Approximate values: calculated results with some random noise added.

Approximate HSE06 predicts the E_bind (energy released on pairing) for neutral defects for C on O's site next to La on Al's site in α-Al2O3 (R-3c) to be 1.1 eV.
The E_bind (energy released on pairing) for neutral defects that approximate HSE06 assigns to a substitutional Si impurity at the Ge site adjacent to a substitutional Sb impurity at the Ge site in rutile GeO2 is about 0.27 eV.
Approximate HSE06 puts the E_bind (energy released on pairing) for neutral defects for F on O's site next to N on O's site in beta-Ga2O3 (C2/m) at 2.58 eV.
As for a Ga monovacancy adjacent to a substitutional N impurity at the P site in gallium phosphide (GaP) (remark: N_P–v_Ga can rearrange into a lower defect; v_Ga can rearrange into a lower defect), the E_bind (energy released on pairing) for neutral defects with approximate HSE06 comes out at about 0.1 eV.
The approximate HSE06 result for the E_bind (energy released on pairing) for neutral defects of a substitutional O impurity at the C site adjacent to a substitutional N impurity at the C site in zinc-blende SiC is -0.35 eV.
Entry for Hf on Al's site next to Si on Al's site in rhombohedral LaAlO3 (R-3c): approximate HSE06 E_bind (energy released on pairing) for neutral defects = about -0.4 eV.
With approximate HSE06, the E_bind (energy released on pairing) for neutral defects for a F monovacancy adjacent to a substitutional O impurity at the F site in cubic calcium fluoride (CaF2) (Fm-3m) is 3.8 eV.
Note on Sb at a substitutional site adjacent to In at a substitutional site in Ge: E_bind (energy released on pairing) for neutral defects with approximate HSE06 is about 1.01 eV.
In the case of a substitutional Se impurity at the S site adjacent to a substitutional Cl impurity at the S site in molybdenite (MoS2) (P63/mmc) (remark: Cl_S–Se_S(0) has its parts in two layers), the E_bind (energy released on pairing) for neutral defects from approximate HSE06 is -0.21 eV.
The E_bind (energy released on pairing) for neutral defects for a substitutional Al impurity at the Ga site adjacent to a substitutional Al impurity at the Ga site in monoclinic Ga2O3, according to approximate HSE06, is about -0.27 eV.
Our approximate HSE06 estimate of the E_bind (energy released on pairing) for neutral defects for Fe on Ti's site next to a vacancy of O in tetragonal SrTiO3 (I4/mcm) (remark: sensitive to the host's soft mode; the perfect host can distort, which the reference lacks) is 3.58 eV.
The E_bind (energy released on pairing) for neutral defects that approximate HSE06 assigns to Ti on Hf's site next to interstitial N in monoclinic HfO2 (P21/c) (remark: Ti_Hf–N_i can rearrange into a lower defect; N_i can rearrange into a lower defect) is about 0.53 eV.
As for H in an interstitial position adjacent to a substitutional Si impurity at the Ga site in gallium phosphide (GaP), the E_bind (energy released on pairing) for neutral defects with approximate HSE06 comes out at about 2.05 eV.
The E_bind (energy released on pairing) for neutral defects that approximate HSE06 assigns to a substitutional Hf impurity at the Si site adjacent to a substitutional C impurity at the O site in α-quartz SiO2 is 0.16 eV.
The approximate HSE06 functional places the E_bind (energy released on pairing) for neutral defects for an As monovacancy adjacent to a substitutional Se impurity at the As site in gallium arsenide (GaAs) (remark: the host may rearrange around Se_As–v_As(0); Se_As–v_As can rearrange into a lower defect; v_As can rearrange into a lower defect) at about 1.50 eV.
The approximate HSE06 result for the E_bind (energy released on pairing) for neutral defects of a substitutional Cl impurity at the Te site adjacent to a substitutional Al impurity at the Zn site in zinc telluride (ZnTe) (remark: the host may rearrange around Al_Zn–Cl_Te(0); Al_Zn–Cl_Te can rearrange into a lower defect) is about 1.35 eV.
Evaluating the E_bind (energy released on pairing) for neutral defects for Ge on Si's site next to Hf on Si's site in alpha-quartz SiO2 (P3221) with approximate HSE06 gives about 0.2 eV.
In the case of As on Si's site next to In on Si's site in diamond cubic Si (Fd-3m), the E_bind (energy released on pairing) for neutral defects from approximate HSE06 is 1.6 eV.
